Estimates for ideal, clean interfaces

rhombohedral BaSnF6(10-10) on monoclinic BiVO4(010) by surrogate r2SCAN+rVV10 -> work of separation 0.5 J m-2
tetragonal Nb4O5(100) on cubic TiRu(110) by surrogate r2SCAN+rVV10 -> work of separation 3.5 J m-2